Within ML-r²SCAN, amorphous Hf61Zr19Ta16La4 oxide (remark: a learned potential made the glass) is found to have a dielectric constant κ (static) of 20.
Within ML-r²SCAN, amorphous Fe61Si21La18 oxide (remark: a learned potential made the glass) is found to have a dielectric constant κ (static) of 14.
Within ML-r²SCAN, amorphous Ga59La35B6 oxynitride with 5% N (remark: a learned potential made the glass) is found to have a dielectric constant κ (static) of 16.
Within ML-r²SCAN, melt-quenched amorphous (Na2O)0.429(HfO2)0.571 (remark: a learned potential made the glass) is found to have a dielectric constant κ (static) of 12.
Within ML-r²SCAN, melt-quenched amorphous (Ta2O5)0.323(Ga2O3)0.29(SiO2)0.274(ZrO2)0.113 (remark: a learned potential made the glass) is found to have a dielectric constant κ (static) of 12.
melt-quenched amorphous Ge36As37Se27 (at.%) was studied in ML-r²SCAN (remark: a learned potential made the glass), where its dielectric constant κ (static) equals 18.
melt-quenched amorphous Si62N20C18 (mass density 2.096 g cm⁻³) was studied in ML-r²SCAN (remark: a learned potential made the glass), where its dielectric constant κ (static) equals 13.
melt-quenched amorphous (SrO)0.81(HfO2)0.19 was studied in ML-r²SCAN (remark: a learned potential made the glass), where its dielectric constant κ (static) equals 14.
melt-quenched amorphous (B2O3)0.427(Y2O3)0.391(TiO2)0.182 was studied in ML-r²SCAN (remark: a learned potential made the glass), where its dielectric constant κ (static) equals 12.
Within ML-r²SCAN, melt-quenched amorphous (SiO2)0.691(B2O3)0.235(MgO)0.074 (remark: a learned potential made the glass) is found to have a dielectric constant κ (static) of 3.9.
melt-quenched amorphous B59Si37H4 (mass density 2.212 g cm⁻³) was studied in ML-r²SCAN (remark: a learned potential made the glass), where its dielectric constant κ (static) equals 19.
melt-quenched amorphous (SiO2)0.936(Li2O)0.064 was studied in ML-r²SCAN (remark: a learned potential made the glass), where its dielectric constant κ (static) equals 4.4.